Compound; Space group; Case; Functional; Remark; Result
CaMg(CO3)2 (calcium magnesium carbonate); R-3; Co substituting for Mg; ML-r2SCAN with HSE06 band edges; further charges may be stable; acceptor level (0/-1) above Ev 5.63 eV
Cu2Al2SeS3; C2; Cr substituting for Cu; ML-HSE06; further charges may be stable; acceptor level (0/-1) above Ev 2.68 eV
Sm3Pt2Ag3; Cmcm; -; ML-HSE06; 4f levels left out; estimated energy band gap 0.00 eV
GaAlF6; R-3; (11-20) slab, from the bulk band edges; ML-HSE06; -; ionization potential 12.06 eV